Surrogate-model predictions

ML-estimated HSE06 predicts that the Y_C–V_C complex carrying total charge -2 in 4H-SiC has a hopping barrier for long-range diffusion of 4.38 eV.